# Predictions of a model fitted to DFT for real and hypothetical materials

| Crystal | Symmetry | Theory | Predicted VBM–CBM gap [eV] |
|---|---|---|---|
| Sc2Te2O | Cmc2_1 | ML-r2SCAN+rVV10 | 0.7 |